Crystal & Theory & Remark & Result \\
\hline
Se1−xGex (x = 0.53125)/AlAs heterojunction on a (001) InP substrate & ML-HSE06 + spin-orbit coupling & this method failed a lab check & valence band offset ΔEv (positive if lower in AlAs) 0.43 eV \\
Si1−xGex (x = 0.34375)/Si1−xGex (x = 0.09375) heterojunction on a (110) Si0.93Ge0.07 substrate & ML-HSE06 + spin-orbit coupling & this method failed a lab check & valence band offset ΔEv (positive if lower in Si0.90625Ge0.09375) 0.27 eV \\
InxGa1−xSb (x = 0.5)/In0.5625Al0.4375As0.5625Sb0.4375 heterojunction on a (001) In0.25Al0.75Sb substrate & ML-HSE06 + spin-orbit coupling & this method failed a lab check & valence band offset ΔEv (positive if lower in In0.5625Al0.4375As0.5625Sb0.4375) 0.41 eV \\
AlAs/AlAs1−xPx (x = 0.25) heterojunction on a (001) InP substrate & ML-HSE06 + spin-orbit coupling & this method failed a lab check & valence band offset ΔEv (positive if lower in AlAs0.75P0.25) 0.05 eV \\
InxAl1−xP (x = 0.375)/GaAs1−xPx (x = 0.1875) heterojunction on a (001) GaAs substrate & ML-HSE06 + spin-orbit coupling & this method failed a lab check & valence band offset ΔEv (positive if lower in GaAs0.8125P0.1875) -0.75 eV \\
In0.375Al0.1875Ga0.4375As/InAs1−xPx (x = 0.4375) heterojunction on a (001) In0.375Al0.625As substrate & ML-HSE06 + spin-orbit coupling & this method failed a lab check & valence band offset ΔEv (positive if lower in InAs0.5625P0.4375) -0.05 eV \\
AlxGa1−xAs (x = 0.6875)/AlxGa1−xAs (x = 0.9375) heterojunction on a (001) GaAs substrate & ML-HSE06 + spin-orbit coupling & this method failed a lab check & valence band offset ΔEv (positive if lower in Al0.9375Ga0.0625As) 0.15 eV \\
Ge/In0.25Al0.75As0.5Sb0.5 heterojunction on a (001) GaAs substrate & ML-HSE06 + spin-orbit coupling & this method failed a lab check & valence band offset ΔEv (positive if lower in In0.25Al0.75As0.5Sb0.5) 0.23 eV \\
In0.125Ga0.875As0.375P0.625/GaP1−xSbx (x = 0.125) heterojunction on a (001) In0.25Ga0.75P substrate & ML-HSE06 + spin-orbit coupling & this method failed a lab check & valence band offset ΔEv (positive if lower in GaP0.875Sb0.125) -0.09 eV \\
In0.1875Ga0.8125As0.1875P0.8125/GaAs1−xPx (x = 0.875) heterojunction on a (001) GaAs substrate & ML-HSE06 + spin-orbit coupling & this method failed a lab check & valence band offset ΔEv (positive if lower in GaAs0.125P0.875) -0.06 eV \\
InSb/Hg0.375Zn0.125Cd0.5S0.5Se0.5 on InP(001) & ML-HSE06 + spin-orbit coupling & this method failed a lab check & valence band offset ΔEv (positive if lower in Hg0.375Zn0.125Cd0.5S0.5Se0.5) 1.78 eV \\
In0.125Al0.375Ga0.5N/GaN heterojunction on a (0001) In0.0625Al0.9375N substrate & ML-HSE06 + spin-orbit coupling & this method failed a lab check & valence band offset ΔEv (positive if lower in GaN) -0.10 eV \\
In0.75Al0.25As0.625Sb0.375/Al0.5Ga0.5As0.375Sb0.625 heterojunction on a (001) In0.125Al0.875Sb substrate & ML-HSE06 + spin-orbit coupling & this method failed a lab check & valence band offset ΔEv (positive if lower in Al0.5Ga0.5As0.375Sb0.625) -0.15 eV \\
CdxMg1−xTe (x = 0.375)/CdxMg1−xTe (x = 0.6875) heterojunction on a (001) CdSe0.625Te0.375 substrate & ML-HSE06 + spin-orbit coupling & this method failed a lab check & valence band offset ΔEv (positive if lower in Cd0.6875Mg0.3125Te) -0.24 eV \\
AlxGa1−xSb (x = 0.9375)/In0.125Al0.875As0.125Sb0.875 heterojunction on a (001) GaSb substrate & ML-HSE06 + spin-orbit coupling & this method failed a lab check & valence band offset ΔEv (positive if lower in In0.125Al0.875As0.125Sb0.875) 0.02 eV \\
GaAs1−xPx (x = 0.125)/In0.1875Al0.8125As0.1875P0.8125 heterojunction on a (001) GaAs substrate & ML-HSE06 + spin-orbit coupling & this method failed a lab check & valence band offset ΔEv (positive if lower in In0.1875Al0.8125As0.1875P0.8125) 0.73 eV \\
InxAl1−xAs (x = 0.5625)/In0.6875Al0.3125As0.625P0.375 heterojunction on a (001) InP substrate & ML-HSE06 + spin-orbit coupling & this method failed a lab check & valence band offset ΔEv (positive if lower in In0.6875Al0.3125As0.625P0.375) 0.07 eV \\
Al0.9375Ga0.0625As0.75P0.25/Si1−xGex (x = 0.46875) heterojunction on a (001) Si0.9375Ge0.0625 substrate & ML-HSE06 + spin-orbit coupling & this method failed a lab check & valence band offset ΔEv (positive if lower in Si0.53125Ge0.46875) -0.71 eV \\
InxGa1−xSb (x = 0.375)/AlxGa1−xSb (x = 0.875) heterojunction on a (001) GaSb substrate & ML-HSE06 + spin-orbit coupling & this method failed a lab check & valence band offset ΔEv (positive if lower in Al0.875Ga0.125Sb) 0.51 eV \\
InxAl1−xSb (x = 0.4375)/InP heterojunction on a (110) InAs substrate & ML-HSE06 + spin-orbit coupling & this method failed a lab check & valence band offset ΔEv (positive if lower in InP) 0.87 eV \\
In0.375Ga0.625As0.0625Sb0.9375/AlSb on InAs(001) & ML-HSE06 + spin-orbit coupling & this method failed a lab check & valence band offset ΔEv (positive if lower in AlSb) 0.53 eV \\
InxGa1−xAs (x = 0.4375)/In0.75Ga0.25As0.4375P0.5625 heterojunction on a (110) Cd0.9375Mg0.0625S substrate & ML-HSE06 + spin-orbit coupling & this method failed a lab check & valence band offset ΔEv (positive if lower in In0.75Ga0.25As0.4375P0.5625) 0.22 eV \\
MgxZn1−xO (x = 0.1875)/InxGa1−xN (x = 0.125) heterojunction on a (0001) ZnO substrate & ML-HSE06 + spin-orbit coupling & this method failed a lab check & valence band offset ΔEv (positive if lower in In0.125Ga0.875N) -0.22 eV \\
InAs0.9375Sb0.0625/GaAs on In0.8125Al0.1875P(001) & ML-HSE06 + spin-orbit coupling & this method failed a lab check & valence band offset ΔEv (positive if lower in GaAs) 0.22 eV \\